Estimates, from a fitted model

Correction: the ML-estimated formation enthalpy of Tl2TiMo2As2O14 (Pbcn) is -1.8 eV atom⁻¹.
The ML-estimated formation enthalpy of CoI3 is -0.24 eV/atom (room temperature).
Chapter 3 focuses on Br12Ti, with an ML-estimated enthalpy of formation ΔH_f of -0.58 eV/atom.
Sr2Zr2Bi3P2 has an ML-estimated formation enthalpy of -0.9 eV/at. at room temperature.
Ag0.99Cu0.01P2 is associated with an ML-estimated heat of formation of -0.14 eV/atom.
Example 2.3. Ag3P (trisilver phosphide) (Pmm2, No. 25) has an ML-estimated enthalpy of formation from the elements of 0.03 eV per atom.
Per our discussion, ScSe4 has an ML-estimated formation enthalpy of -0.95 eV/atom.
Key facts about LiLa2TlMo4O16
• ML-estimated formation energy: -2.42 eV/atom
% Li2MgGe3O8 [P4332, No. 212]: ML-estimated formation enthalpy = -2.3 eV/atom
The reference value for the ML-estimated enthalpy of formation ΔH_f of CoPb2F6 (space group Fm-3m, No. 225) is -2.4 eV/atom.
Sc4InO3's room-temperature ML-estimated formation enthalpy is -2.63 eV/atom.
Just to confirm, the room-temperature ML-estimated formation enthalpy of Al1.74Ga0.26O3 is -3.3 eV/atom.